Output of a DFT surrogate (not calculations):

crystal & symmetry & theory & remark & result \\
\hline
BaCaZnSbAs & P21, No. 4 & ML-r²SCAN+rVV10 & - & bulk elastic modulus 41.3 GPa \\
interface of In0.1875Ga0.8125As0.75Sb0.25 with In0.5Al0.5As (substrate: AlAs0.875Sb0.125(001)) & - & ML-HSE06+SOC & this method failed a lab check & valence band lineup (In0.1875Ga0.8125As0.75Sb0.25 measured from In0.5Al0.5As) 0.56 eV \\